Estimates, from a fitted model

Columns: ML-estimated thermal conductivity [W/(m K)]; ML-estimated hardness [GPa]; ML-estimated enthalpy of formation [eV/atom]; ML-estimated shear modulus [GPa]
Mg0.6Ga1.4O3: 10.8 14.4 -2.5 93
NbBiSe: 3.70 3.01 -0.56 38.8
RbLi5Te3: 1.99 1.28 -1.2 14.7
TlK<sub>9</sub>O<sub>5</sub>: 1.26 1.17 -1.3 13.5
SnCrNaTe<sub>3</sub>: 0.75 1.25 -0.52 17.0
scandium triiodide (ScI<sub>3</sub>): 1.24 1.03 -1.4 9.2
Cs<sub>0.02</sub>K<sub>0.98</sub>I: 2.13 0.080 -1.7 5.8
NbSe<sub>1.72</sub>S<sub>0.28</sub>: 3.57 3.40 -1.0 27.6
Mg<sub>3</sub>Ge<sub>9</sub>N<sub>14</sub>: 18.4 15.5 -0.47 92
AgLiSe: 1.02 0.74 -0.73 20.2
SnCuBa: 5.3 2.49 -0.45 20.7
Br<sub>6</sub>LaNaRb<sub>2</sub>: 0.57 0.51 -2.1 7.4
LiGaS<sub>1.5</sub>O<sub>0.5</sub>: 4.68 3.26 -1.5 28.0
neodymium pyrogermanate (Nd<sub>2</sub>Ge<sub>2</sub>O<sub>7</sub>): 2.21 7.8 -2.9 56
Pb<sub>2</sub>RbF<sub>5</sub>: 0.71 0.97 -2.5 15.8
Sn<sub>3</sub>Mg<sub>8</sub>Si: 3.84 3.68 -0.26 36.6
Ba<sub>0.76</sub>Ni<sub>0.24</sub>O: 1.47 4.50 -2.5 36.0
NdTe<sub>2</sub>Ag: 0.89 1.38 -1.1 21.9
RbSeO4 (Cmcm): 1.47 1.18 -1.2 9.6
Sn<sub>4</sub>Te<sub>0.97</sub>Se<sub>3</sub>S<sub>0.03</sub>: 0.82 0.85 -0.41 17.6
BaBeBi2: 8.9 1.66 -0.52 21.9
SnSiO4: 19.6 11.9 -2.5 78
CdTb<sub>2</sub>Ge<sub>2</sub>: 13.8 4.51 -0.79 52
Cr<sub>1.68</sub>CuSn<sub>0.32</sub>S<sub>4</sub>: 1.83 4.09 -0.77 37.0